{"compound": "columbite cadmium metaniobate", "method": "ML-DFT (r2SCAN)", "bulk modulus [GPa]": 144}
{"compound": "KSi19C18H15", "space_group": "P1", "method": "ML-DFT (r2SCAN)", "bulk modulus [GPa]": 47}